Surrogate-model predictions

| Compound | Theory | Remark | Result |
|---|---|---|---|
| Mg4Nb2O9(0001)/Sc2O2S(0001) junction | ML-estimated r2SCAN+rVV10 | - | separation work 0.7 J m-2 |
| CoAsS(010)/Na2O(110) junction | ML-estimated r2SCAN+rVV10 | - | separation work 0.7 J m-2 |
| CsS(101)/ZnSnAs2(110) junction | ML-estimated r2SCAN+rVV10 | - | separation work 0.4 J m-2 |
| Fm-3m LaMg3(111) on Pnma GeSe(100) | ML-estimated r2SCAN+rVV10 | this method failed a lab check: work of separation | separation work 1.7 J m-2 |
| Mo5Si3(100)/WSi2(001) junction | ML-estimated r2SCAN+rVV10 | - | separation work 4.2 J m-2 |
| LaMg(100)/LaSb(100) junction | ML-estimated r2SCAN+rVV10 | - | separation work 1.2 J m-2 |
| CuAl(11-2)/FeSi(110) junction | ML-estimated r2SCAN+rVV10 | this method failed a lab check: work of separation | separation work 3.7 J m-2 |
| YSF(0001)/CaMg2N2(0001) junction | ML-estimated r2SCAN+rVV10 | - | separation work 1 J m-2 |
| CaGeN2(110)/CaZn2P2(0001) junction | ML-estimated r2SCAN+rVV10 | - | separation work 1.1 J m-2 |
| Mg(0001)/B-terminated W2B(001) stack | ML-estimated r2SCAN+rVV10 | this method has passed no lab check, and failed one on pairs that react | ideal work of separation (W_sep) 2.4 J m-2 |
| YPt3(100)/AgLaOS(102) junction | ML-estimated r2SCAN+rVV10 | this method failed a lab check: work of separation | separation work 1.9 J m-2 |
| ScAlO3(001)/K3AuO(110) junction | ML-estimated r2SCAN+rVV10 | - | separation work 0.8 J m-2 |
| Na(110)/rutile-structured TiO2(110) stack | ML-estimated r2SCAN+rVV10 | this method failed a lab check: a work of adhesion's change between two substrates | ideal work of separation (W_sep) 1.6 J m-2 |
| Ta6S(001)/NbGa3(101) junction | ML-estimated r2SCAN+rVV10 | - | separation work 4.7 J m-2 |
| SrPd2(111)/NbIr3(110) junction | ML-estimated r2SCAN+rVV10 | - | separation work 2.8 J m-2 |
| CuAu(101) on MgWO4(−111) (wolframite structure) | ML-estimated r2SCAN+rVV10 | this method failed a lab check: a work of adhesion's change between two substrates | ideal work of separation (W_sep) 0.6 J m-2 |
| tetragonal MoO2(100)/BaAgSb(0001) junction | ML-estimated r2SCAN+rVV10 | this method failed a lab check: work of separation | separation work 0.9 J m-2 |
| YbPd(110)/WSi2(101) junction | ML-estimated r2SCAN+rVV10 | - | separation work 2.7 J m-2 |
| P6/mmm YB2(11-20) on R-3 MgTiO3(01-12) | ML-estimated r2SCAN+rVV10 | this method failed a lab check: work of separation | separation work 1.6 J m-2 |
| Pd13Te3(100)/InAs(100) junction | ML-estimated r2SCAN+rVV10 | this method failed a lab check: work of separation | separation work 2.6 J m-2 |
| Zr3AlN(010)/PbSe(100) junction | ML-estimated r2SCAN+rVV10 | this method failed a lab check: work of separation | separation work 2.6 J m-2 |
| NiAl(111)/Sr2ZnN2(110) junction | ML-estimated r2SCAN+rVV10 | this method failed a lab check: work of separation | separation work 2.2 J m-2 |
| Fm-3m Al(100) on P42/mnm SnO2(110) | ML-estimated r2SCAN+rVV10 | this method failed a lab check: work of separation | separation work 2 J m-2 |
| TbAs(100)/HgCdTe2(001) [zincblende (100)] junction | ML-estimated r2SCAN+rVV10 | this method failed a lab check: work of separation | separation work 0.5 J m-2 |
| KCl(100)/Ga4GeO8(20-1) junction | ML-estimated r2SCAN+rVV10 | - | separation work 0.3 J m-2 |
| Cd(0001)/HfTe5(021) junction | ML-estimated r2SCAN+rVV10 | - | separation work 0.4 J m-2 |
| CoSi(100)/IrO2(100) junction | ML-estimated r2SCAN+rVV10 | - | separation work 2.9 J m-2 |
| Ba(110)/LaScO3(010) stack | ML-estimated r2SCAN+rVV10 | this method failed a lab check: a work of adhesion's change between two substrates | ideal work of separation (W_sep) 1.3 J m-2 |
| I4/mcm KN3(112) on R-3m B6O(10-11) | ML-estimated r2SCAN+rVV10 | - | separation work 1.6 J m-2 |
| Sr(0001)/Ni2Si(101) junction | ML-estimated r2SCAN+rVV10 | - | separation work 2.3 J m-2 |
| R-3 La4Ti3O12(0001) on P63/mmc K3P(10-10) | ML-estimated r2SCAN+rVV10 | - | separation work 1.2 J m-2 |
| Fm-3m Co(100) on Fm-3m Pb(100) | ML-estimated r2SCAN+rVV10 | - | separation work 2.4 J m-2 |